Values estimated by a neural network (not simulated directly).

ZnNa2SiTe4 (space group I-4, no. 82) | ML-DFT-r2SCAN | K0 24 GPa